Estimates, from a fitted model

Columns: ML-estimated Poisson's ratio; ML-estimated melting point T_m [K]; ML-estimated highest optical phonon frequency [cm⁻¹]; ML-estimated formation enthalpy [eV/atom]
Li2O0.8S0.2 (No. 224): 0.18 1517 586 -1.91
Mo6Eu2O11: 0.31 1945 669 -2.26
Eu2LaSbO7: 0.28 2135 720 -3.11
Y0.25Ho0.75 (No. 194): 0.24 1603 137 -0.09
YH2I5: 0.27 551 1258 -0.88
Ag9Mn3Nd2P7: 0.31 1264 322 -0.40
ScAlNa2 (Fm-3m): 0.27 838 273 -0.07
Ti3S3N2: 0.25 1669 584 -1.51
BeTiNi2Sb2: 0.26 1402 392 -0.54
La2.57Ho0.43NbO7: 0.26 2282 823 -3.61
Cu2Ga0.2Ge0.8Se3: 0.28 1017 288 -0.33
Sb2ZnSe4O12 (No. 14): 0.24 930 852 -1.19